CaHfO3/NaTa0.5Sb0.5O3 heterojunction on KTa0.5Nb0.5O3(001)
functional: an ML model of a dielectric-dependent hybrid with spin–orbit coupling
remark: this method failed a lab check
hole barrier from the first layer into the second: 0.08 eV

SrHf0.5Ti0.5O3/Ba0.5Ca0.5SnO3 heterojunction on SrTiO3(001)
functional: an ML model of a dielectric-dependent hybrid with spin–orbit coupling
remark: this method failed a lab check
hole barrier from the first layer into the second: 0.55 eV

K0.5Ag0.5NbO3/K0.5Na0.5SbO3 heterojunction on PrScO3(001)
functional: an ML model of a dielectric-dependent hybrid with spin–orbit coupling
remark: this method failed a lab check
hole barrier from the first layer into the second: 0.70 eV

β-Al0.5In0.5GaO3/β-Al1.5In0.5O3 heterojunction on β-Al0.75In0.5Ga0.75O3(010)
functional: an ML model of a dielectric-dependent hybrid with spin–orbit coupling
remark: this method failed a lab check
hole barrier from the first layer into the second: 0.43 eV

K0.5Na0.5TaO3/AgNbO3 heterojunction on PbSn0.75Ti0.25O3(001)
functional: an ML model of a dielectric-dependent hybrid with spin–orbit coupling
remark: this method failed a lab check
hole barrier from the first layer into the second: -0.78 eV

AgTaO3/K0.5Na0.5SbO3 heterojunction on SrTiO3(001)
functional: an ML model of a dielectric-dependent hybrid with spin–orbit coupling
remark: this method failed a lab check
hole barrier from the first layer into the second: 1.18 eV

β-Ga2O3/β-In0.5Ga1.5O3 heterojunction on β-Al0.75In0.5Ga0.75O3(010)
functional: an ML model of a dielectric-dependent hybrid with spin–orbit coupling
remark: this method failed a lab check
hole barrier from the first layer into the second: 0.01 eV

AgTaO3/BaSnO3 heterojunction on SrTiO3(001)
functional: an ML model of a dielectric-dependent hybrid with spin–orbit coupling
remark: this method failed a lab check
hole barrier from the first layer into the second: 1.15 eV

NaTaO3/KTa0.5Sb0.5O3 heterojunction on LaScO3(001)
functional: an ML model of a dielectric-dependent hybrid with spin–orbit coupling
remark: this method failed a lab check
hole barrier from the first layer into the second: 0.30 eV

BiInO3/Ba0.5Ca0.5SnO3 heterojunction on Sr0.5Pb0.5Zr0.75Ti0.25O3(001)
functional: an ML model of a dielectric-dependent hybrid with spin–orbit coupling
remark: this method failed a lab check
hole barrier from the first layer into the second: 1.46 eV

LaScO3/K0.5Ag0.5TaO3 heterojunction on KTaO3(001)
functional: an ML model of a dielectric-dependent hybrid with spin–orbit coupling
remark: this method failed a lab check
hole barrier from the first layer into the second: -0.20 eV

La0.5Bi0.5Al0.25Sc0.75O3/KTaO3 heterojunction on K0.5Na0.5TaO3(001)
functional: an ML model of a dielectric-dependent hybrid with spin–orbit coupling
remark: this method failed a lab check
hole barrier from the first layer into the second: 1.03 eV